Approximate values from a learned model (not simulated directly).

[ML-r2SCAN meta-GGA] Y2Mn2O3S2 in I4/mmm, No. 139, (1 1 0) face, from the bulk band edges: ionization potential = 4.24 eV
[ML-r2SCAN meta-GGA] Sr4Nb2O9 in P63/m, No. 176, (10-14) face, from the bulk band edges: ionization potential = 5.65 eV
[ML-HSE06 hybrid DFT] Li3CaCuS3 in R3m, No. 160, (01-12) face, from the bulk band edges: ionization potential = 4.47 eV
[ML-r2SCAN meta-GGA] GaSbTe3S in P21/c, (011) surface, from the bulk band edges: ionization potential = 5.24 eV
[ML-r2SCAN meta-GGA] CaCrO4 (calcium chromate(VI)) in C2/m, No. 12, (1 1 0) face, from the bulk band edges: ionization potential = 7.24 eV
[ML-r2SCAN+rVV10] Rb2Mg2SnSe3S2 in P21, No. 4, (0 0 1) face, from the bulk band edges: ionization potential = 4.43 eV
[ML-r2SCAN+rVV10] Be2Sn2AsP3 in C2, No. 5, (1 1 1) face, from the bulk band edges: ionization potential = 5.21 eV
[ML-HSE06 hybrid DFT] Y2HgS4 in Fd-3m, (100) surface, from the bulk band edges: ionization potential = 6.15 eV
[ML-r2SCAN+rVV10] RbNaZn2P2 in P-3m1, No. 164, (0001) face, from the bulk band edges: ionization potential = 1.72 eV
[ML-r2SCAN+rVV10] ordered In1.5Al0.5S3 in R3, No. 146, (11-20) face, from the bulk band edges: ionization potential = 6.96 eV
[ML-r2SCAN+U] IrFeO(PO4) in Pnma, No. 62, (1 0 0) face, from the bulk band edges: ionization potential = 6.12 eV
[ML-r2SCAN meta-GGA] Zn2SiO4 in Pbca, (001) surface, from the bulk band edges: ionization potential = 7.69 eV